Machine-learning estimates, not calculations

{"compound": "tetragonal BaHfN2 (001)/rhombohedral Ba2BiSbO6 (10-14) junction", "method": "surrogate r2SCAN+rVV10", "work of separation [J/m²]": 0.69}
{"compound": "Na(110) on Ni2Si(210) (Co2Si structure)", "method": "surrogate r2SCAN+rVV10", "remark": "this method has passed no lab check, and failed one on pairs that react", "work of separation [J/m²]": 1.54}
{"compound": "cubic Sr3SnO (110)/cubic ZnS (110) junction", "method": "surrogate r2SCAN+rVV10", "remark": "this method failed a lab check: work of separation", "work of separation [J/m²]": 1.05}
{"compound": "CsCl-type PrHg (111)/TiSi2-type RuAl2 (001) junction", "method": "surrogate r2SCAN+rVV10", "remark": "this method failed a lab check: work of separation", "work of separation [J/m²]": 2.34}
{"compound": "Fd-3m ScNi2(111) on I41md NbAs(103)", "method": "surrogate r2SCAN+rVV10", "work of separation [J/m²]": 3.05}
{"compound": "L12 NbIr3 (110)/monoclinic Ni5Ge3 (110) junction", "method": "surrogate r2SCAN+rVV10", "work of separation [J/m²]": 4.32}
{"compound": "cubic RuAl (111)/tetragonal HfO2 (001) junction", "method": "surrogate r2SCAN+rVV10", "remark": "this method failed a lab check: work of separation", "work of separation [J/m²]": 1.86}
{"compound": "F-43m NiMnSb(110) on Pm-3n Mo3Ge(100)", "method": "surrogate r2SCAN+rVV10", "work of separation [J/m²]": 3.02}
{"compound": "tetragonal Zr5Te4 (110)/C-type Pr2O3 (110) junction", "method": "surrogate r2SCAN+rVV10", "remark": "this method failed a lab check: work of separation", "work of separation [J/m²]": 1.11}
{"compound": "cubic HoTl (110)/monoclinic Cu2GeS3 (010) junction", "method": "surrogate r2SCAN+rVV10", "remark": "this method failed a lab check: work of separation", "work of separation [J/m²]": 2.09}
{"compound": "hexagonal GaS (0001)/post-perovskite CaPtO3 (010) junction", "method": "surrogate r2SCAN+rVV10", "work of separation [J/m²]": 0.74}
{"compound": "fcc Cu (100)/cubic Ba3SnO (100) junction", "method": "surrogate r2SCAN+rVV10", "work of separation [J/m²]": 1.69}
{"compound": "Sr(111) on Nb2O5(111) (B-type pentoxide structure)", "method": "surrogate r2SCAN+rVV10", "remark": "this method failed a lab check: a work of adhesion's change between two substrates", "work of separation [J/m²]": 1.86}
{"compound": "cubic CdSe (110)/pyrite-type PtAs2 (100) junction", "method": "surrogate r2SCAN+rVV10", "work of separation [J/m²]": 0.69}
{"compound": "Sc (0001) on a Mo2C (111) substrate", "method": "surrogate r2SCAN+rVV10", "remark": "this method has passed no lab check, and failed one on pairs that react", "work of separation [J/m²]": 3.91}
{"compound": "rhombohedral SrSn2As2 (0001)/Mn5Si3-type Y5Si3 (0001) junction", "method": "surrogate r2SCAN+rVV10", "work of separation [J/m²]": 1.6}
{"compound": "monoclinic Co2Al9 (001)/monoclinic SrBi2O4 (100) junction", "method": "surrogate r2SCAN+rVV10", "remark": "this method failed a lab check: work of separation", "work of separation [J/m²]": 0.62}
{"compound": "I4/mcm Nb5Si3(101) on C2/c Pd5B2(100)", "method": "surrogate r2SCAN+rVV10", "work of separation [J/m²]": 4.15}
{"compound": "AgMg (110) on a TiC (110) substrate", "method": "surrogate r2SCAN+rVV10", "remark": "this method has passed no lab check, and failed one on pairs that react", "work of separation [J/m²]": 2.69}
{"compound": "hexagonal LaGa2 (10-12)/cubic LaCd (100) junction", "method": "surrogate r2SCAN+rVV10", "work of separation [J/m²]": 2.17}
{"compound": "P42/ncm AuBr(001) on P42/mnm MgTa2O6(100)", "method": "surrogate r2SCAN+rVV10", "work of separation [J/m²]": 0.22}
{"compound": "orthorhombic LaRh (111)/TiO2 (101) [I41/amd] junction", "method": "surrogate r2SCAN+rVV10", "remark": "this method failed a lab check: work of separation", "work of separation [J/m²]": 1.57}
{"compound": "CsCl-type PrHg (111)/hexagonal TaSi2 (10-10) junction", "method": "surrogate r2SCAN+rVV10", "work of separation [J/m²]": 2.71}
{"compound": "I41/amd LuVO4(100) on I41/amd YPO4(100)", "method": "surrogate r2SCAN+rVV10", "work of separation [J/m²]": 1.78}